# Estimates from a network trained on simulations for known or invented materials (not calculations)

With ML-r2SCAN, we obtain for triclinic ScPmTeO$_6$ (P$\bar{1}$) an ε(0) of 13.9.